ML-r²SCAN+rVV10 predicts that 1L-SnS2 on an As (0001) electrode has an unrelaxed work of separation W_sep of 0.3 J/m2.
ML-DFT (r2SCAN) gives amorphous Ta50Si34La16 oxide (remark: a learned potential made the glass) an estimated Eg including tail states of 3.9 eV.
ML-DFT (r2SCAN) predicts that the Al–Ni antisite pair in Al4 Ca3 Ni4 (space group I-43m) (charge: 0) has a total energy change on exchanging the positions of two nearby atoms of 1.2 eV.
ML-DD-RSH-CAM gives N on O's site in La2O3 (space group Ia-3) (remark: further charges may be stable) a (0/−1) defect level above the top of the valence band of 3.3 eV.